# Output of a DFT surrogate for possibly hypothetical materials

formula & symmetry & method & index of refraction along c at a wavelength of 589 nm \\
\hline
Rb2PtBrCl3 & Amm2, #38 & ML-r2SCAN+rVV10 shifted to the HSE06 gap & 1.81 \\
Mg3As2 & R-3c, #167 & ML-r2SCAN shifted to the HSE06 gap & 3.43 \\
PbHoNaS3 & Pnma, #62 & ML-r2SCAN shifted to the HSE06 gap & 2.75 \\
Ag2YGaCl6 & R3, #146 & ML-r2SCAN+rVV10 shifted to the HSE06 gap & 1.98 \\
Li3LaSb2 & P-3m1, #164 & ML-r2SCAN shifted to the HSE06 gap & 3.89 \\
LiCrTiSe4 & Ima2, #46 & ML-r2SCAN shifted to the HSE06 gap & 3.30 \\
Li3BiV2O8 & P-3m1, #164 & ML-r2SCAN shifted to the HSE06 gap & 2.14 \\
YInWO6 & P42nm, #102 & ML-r2SCAN shifted to the HSE06 gap & 2.24 \\
Mg3CrO6 & R-3, #148 & ML-r2SCAN+U shifted to the HSE06 gap & 2.96 \\
Ag3In3SnS8 & R-3m, #166 & ML-r2SCAN+rVV10 shifted to the HSE06 gap & 3.00 \\
Sc2CrTePO10 & Cc, #9 & ML-r2SCAN shifted to the HSE06 gap & 1.96 \\
Ca3YbIrO6 & R-3c, #167 & ML-r2SCAN shifted to the HSE06 gap & 2.23 \\
Ta3SeI3Cl4 & P3m1, #156 & ML-r2SCAN+rVV10 shifted to the HSE06 gap & 2.69 \\
Sm4Ge3S12 & R3c & ML-r2SCAN shifted to the HSE06 gap & 2.70 \\
Na2YBBr6 & R3 & ML-r2SCAN+rVV10 shifted to the HSE06 gap & 1.83 \\
Mg2SiSe4 & I-42m, #121 & ML-r2SCAN+rVV10 shifted to the HSE06 gap & 2.28 \\
MnAl4O7 & Cmcm, #63 & ML-r2SCAN+U shifted to the HSE06 gap & 1.63 \\
Co(N2H4)3(NO3)2 & P-3c1, #165 & ML-r2SCAN+rVV10 shifted to the HSE06 gap & 1.66 \\
Cs2K2CdAs2 & R-3m, #166 & ML-r2SCAN+rVV10 shifted to the HSE06 gap & 3.61 \\
CH2O2F2 & C2/c, #15 & ML-r2SCAN shifted to the HSE06 gap & 1.43 \\
KNpH2Cl8 & P-1, #2 & ML-r2SCAN+rVV10 shifted to the HSE06 gap & 1.79 \\
K2BaCaSb2 & Pmc21, #26 & ML-r2SCAN shifted to the HSE06 gap+SOC & 3.45 \\
SrW2O4 & Cmcm & ML-r2SCAN+U shifted to the HSE06 gap & 2.55 \\
K3YAl7Fe3C18N23 & P-31c, #163 & ML-r2SCAN shifted to the HSE06 gap & 1.81 \\